beta-hafnium, Al as a dilute alloying solute / ML-r²SCAN / heat of solution from its element -0.6 eV
Zn5Cu2NiAg4 in P4/mmm / ML-r²SCAN / plasma frequency 7.8 eV
V2SnSrO8 in C2/c / ML-HSE / predicted band gap 4.8 eV
La2MgTiO6 in P21/c, (10-2) surface, from the bulk band edges / ML-r²SCAN / ionization potential 5.8 eV
PtBaAc2O6 in P2_1/c, actinium on the platinum site / ML-HSE (remark: further charges may be stable) / transition level above valence band (0/-1) 0.4 eV
non-crystalline (TiO2)0.558(La2O3)0.212(SiO2)0.23 / ML-r²SCAN (remark: a learned potential made the glass) / static dielectric constant 20
Al2ZrHfSr2O9 in P-1 / ML-r²SCAN / predicted band gap 5.0 eV
AcCsS2(0001) in P6_3/mmc / ML-r2SCAN+rVV10 / surface energy 0.5 J/m²